compound, functional, work of adhesion W_adh for rigid separation [J/m^2]
single-layer BiOI supported on Ti(0001), ML-r2SCAN+rVV10, 1.22
single-layer PdS2 supported on NbN(100), ML-r2SCAN+rVV10, 2.51
monolayer MoSe2 on Ti2CCl2, ML-r2SCAN+rVV10, 0.29
single-layer PtTe2 supported on Au(100), ML-r2SCAN+rVV10, 1.06